Approximate values: calculated results with some random noise added.

This section concerns Al-vacancy-assisted migration of Al-site Ru in Al (Fm-3m, fcc), whose binding energy between a solute atom and a vacancy (positive if favourable) in approximate DFT-r2SCAN is 0.02 eV.
Applied to Si on the Al site adjacent to C on the O site (Si_{Al}–C_{O}) in corundum (Al2O3), approximate DFT-HSE06 gives the pairing energy for neutral defects (positive means attraction) as 5.72 eV.
In approximate DFT-r2SCAN, the lowest energy found at a separation of 3.43 Å relative to the nearest-neighbor pair (charge state +3) associated with an O-site vacancy adjacent to Ge on the Al site (V_{O}–Ge_{Al}) in α-Al2O3 (remark: Ge_Al–v_O can rearrange into a lower defect) is about -0.13 eV.
In approximate PBE0, the (0/2+) transition level above the valence band associated with P on Si's site next to interstitial H in alpha-quartz SiO2 (P3221) (remark: P_Si–H_i(+2) is lower with its parts further apart) is about 3.82 eV.
The approximate DFT-HSE06 prediction for the (0/2+) transition level below the conduction band of Sn on the Ga site adjacent to O on the N site (Sn_{Ga}–O_{N}) in α-GaN is 1.13 eV.
What does approximate dielectric-dependent hybrid with spin–orbit coupling give for the band offset CBM(β-Al1.25In0.5Ga0.25O3) − CBM(β-Al0.25Ga1.75O3) of β-Al0.25Ga1.75O3/β-Al1.25In0.5Ga0.25O3 on β-Al0.25Ga1.75O3(010)? about 0.47 eV.
For Hf on the Al site adjacent to F on the O site (Hf_{Al}–F_{O}) in θ-Al2O3 (C2/m), the (-/0) acceptor level below the conduction band at the approximate DFT-HSE06 level of theory is about 0.5 eV.
For Li on the Zn site adjacent to F on the O site (Li_{Zn}–F_{O}) in InGaZnO4 (P2/m, ordered mixed crystal), we find the approximate DFT-HSE06 pairing energy for neutral defects (positive means attraction) to be 3.0 eV.
Evaluating the bulk-to-interface segregation energy ΔE_seg (GaAs bulk reference) for substitutional P on the As site at the In0.25Ga0.75As/GaAs(001) interface (at a coverage of 0.78 × 10¹⁴ atoms cm⁻²) with approximate DFT-r2SCAN gives 0.0 eV.
Our approximate DFT-HSE06 estimate of the metastable (2-/-) double acceptor level below the conduction band for a N-on-B antisite adjacent to a B-on-N antisite (N_{B}–B_{N}) in h-BN (P63/mmc) is about 4.24 eV.
For the ideal work of separation with unrelaxed surfaces for the a-SiO2–AlRh interface (remark: a learned potential made the glass), the approximate DFT-r2SCAN value is about 0.1 J/m².
Here the E_c − E_F at the interface for monolayer HfSe2 on Ir(100) (remark: the sheet didn't stay whole; this method failed a lab check: a barrier's change between two contacts, against spectra) is given by approximate r2SCAN+rVV10 with HSE06 band edges as about 1.04 eV.
System: F on the C site adjacent to Be on the Si site (F_{C}–Be_{Si}) in 4H-SiC; functional: approximate DFT-HSE06; metastable (-/0) acceptor level above the valence band: 1.8 eV.
[approximate DFT-HSE06] The E(As site, In0.5Ga0.5As atomic layer 3) − E(main interface site) for Sb in place of As at the interface of In0.5Al0.5As on In0.5Ga0.5As(001) (1.44×10¹⁴ per cm²) is about -0.05 eV.
The short answer is that the approximate DFT-r2SCAN bulk-to-interface segregation energy ΔE_seg (AlN bulk reference) for Si_Al or Si_Ga at the AlN/GaN(0001) interface (at a coverage of 2.85 × 10¹⁴ atoms cm⁻²) is about -0.54 eV.
The pairing energy for C_{Si}× + Ga_{Si}′ ⇌ (C_{Si}–Ga_{Si})′ (positive means attraction) that approximate DFT-r2SCAN assigns to C on Si's site next to Ga on Si's site in zinc-blende SiGe (F-43m, an ordered alloy) (remark: C_Si–Ga_Si(-1) can rearrange into a lower defect; C_Si(0) can rearrange into a lower defect) is about 0.27 eV.
Within the approximate r2SCAN+rVV10 with HSE06 band edges approximation, the band offset CBM(IrF3) − CBM(BAs) for cubic BAs (110) with a rhombohedral IrF3 (0001) overlayer takes the value about 0.4 eV.
Within approximate DFT-HSE06, the 3D migration barrier for Al_{i} diffusion in CaF2 (Fm-3m, fluorite-type, charge state +1) comes to about 1.66 eV.
